ML-r2SCAN with HSE06 band edges gives a film of Ni2B on InAlP2(110) (remark: this method failed a lab check) a Schottky barrier to the conduction band of 1.03 eV.
ML-r2SCAN with HSE06 band edges gives a film of MgB2 on GaN(000-1) (remark: this method failed a lab check) a Schottky barrier to the conduction band of 0.09 eV.
ML-r2SCAN with HSE06 band edges predicts that a film of RhO2 on Si(110), with Sr segregated at the interface (remark: this method failed a lab check) has a Schottky barrier to the conduction band of 0.59 eV.
ML-r2SCAN with HSE06 band edges gives a film of ErPt3 on 3C-SiC(110) (remark: this method failed a lab check; 4f levels left out) a Schottky barrier to the conduction band of 0.64 eV.